Within ML-HSE06, Fr22V7Cu3Se22S8 in R3m is found to have a below-bandgap Fresnel reflectance of 0.116.
Within ML-HSE06, TlPt3O4 in Fm-3m is found to have a below-bandgap Fresnel reflectance of 0.241.